Estimates for ideal, clean interfaces

tetragonal SrGa4(101)/hexagonal PtSn(10-10) by ML-estimated r2SCAN+rVV10 → W_sep 1.69 J/m2
Imm2 Cu2GeTe3(010) on Im-3m Ta(100) by ML-estimated r2SCAN+rVV10 → W_sep 2.99 J/m2
cubic Co2MnSi(110)/monoclinic Ba3P14(010) by ML-estimated r2SCAN+rVV10 (remark: this method failed a lab check: work of separation) → W_sep 1.65 J/m2
Ru(0001)–NiGe(210) (MnP structure) interface by ML-estimated r2SCAN+rVV10 (remark: this method has passed no lab check, and failed one on pairs that react) → W_sep 3.43 J/m2
tetragonal CdSnAs2(100)/tetragonal Ba2CaWO6(110) by ML-estimated r2SCAN+rVV10 → W_sep 0.61 J/m2
hexagonal LaZn5(0001)/cubic ZrRh3(111) by ML-estimated r2SCAN+rVV10 → W_sep 3.91 J/m2
WC-type ZrTe(11-20)/orthorhombic K2Se3(110) by ML-estimated r2SCAN+rVV10 (remark: this method failed a lab check: work of separation) → W_sep 1.49 J/m2
orthorhombic BaPd(010)/orthorhombic Cr3C2(001) by ML-estimated r2SCAN+rVV10 → W_sep 1.46 J/m2
P6/mmm LaCu2(10-11) on P-6m2 NbN(10-12) by ML-estimated r2SCAN+rVV10 → W_sep 3.37 J/m2
Im-3m V(110) on I-42d AgAlTe2(110) by ML-estimated r2SCAN+rVV10 (remark: this method failed a lab check: work of separation) → W_sep 2.15 J/m2
Immm Nb3B4(001) on P4/mmm SrNb4O6(001) by ML-estimated r2SCAN+rVV10 → W_sep 2.06 J/m2
I41/amd ScVO4(100) on Fm-3m GeTe(110) by ML-estimated r2SCAN+rVV10 → W_sep 0.47 J/m2
cubic BaS(100)/monoclinic BiVO4(010) by ML-estimated r2SCAN+rVV10 → W_sep 0.6 J/m2
CuAu-type NbIr(110)/tetragonal Pt2Si(112) by ML-estimated r2SCAN+rVV10 → W_sep 4.1 J/m2
cubic Si(110)/rhombohedral KSmS2(10-11) by ML-estimated r2SCAN+rVV10 → W_sep 0.85 J/m2
Im-3m Li(111) on R-3m Ti5Al2C3(0001) by ML-estimated r2SCAN+rVV10 → W_sep 1.91 J/m2
rhombohedral BaTiO3(11-20)/monoclinic LaTaO4(100) by ML-estimated r2SCAN+rVV10 → W_sep 1.37 J/m2
Ni(111)–Sb2O3(100) (valentinite structure) interface by ML-estimated r2SCAN+rVV10 (remark: this method failed a lab check: a work of adhesion's change between two substrates) → W_sep 0.76 J/m2
B2 PrCd(111)/hexagonal MoTe2(0001) by ML-estimated r2SCAN+rVV10 (remark: this method failed a lab check: work of separation) → W_sep 1.09 J/m2
hexagonal Hf3Al3C5(0001)/tetragonal Sn(101) by ML-estimated r2SCAN+rVV10 → W_sep 2.15 J/m2
cubic PrB6(111)/orthorhombic ScSi(001) by ML-estimated r2SCAN+rVV10 → W_sep 1.78 J/m2
cubic SrTl(110)/hexagonal close-packed Os(10-10) by ML-estimated r2SCAN+rVV10 → W_sep 2.74 J/m2
V(110) on TiSi2(111) (C54 structure) by ML-estimated r2SCAN+rVV10 (remark: this method has passed no lab check, and failed one on pairs that react) → W_sep 4.2 J/m2
orthorhombic PtGe2(110)/trigonal CaMg2Bi2(0001) by ML-estimated r2SCAN+rVV10 (remark: this method failed a lab check: work of separation) → W_sep 1.02 J/m2